Calculated results with some random noise added

When interstitial nickel (Ni$_{i}$) diffusion in polar orthorhombic HfO$_2$ (q = +2, unpaired electrons: 2) is calculated with approximate r²SCAN, the migration energy along [0 0 1] is 2.35 eV.
We ran approximate HSE on a defect pair of phosphorus on the nitrogen site and indium on the gallium site (PN–InGa) in wurtzite GaN [P6$_3$mc, No. 186] and found that its pairing energy for E$_F$ at the VBM (positive means attraction) is -0.17 eV.
When interstitial platinum (Pt$_{i}$) diffusion in monoclinic ZrO$_2$ (q = 0) is calculated with approximate HSE (remark: The lowest form's or the saddle's largest moves, in the smaller cell and then in HSE06, add up to over 0.8 Å, so HSE06's value is less sure), the migration barrier in the (1 0 0) plane is 2.44 eV.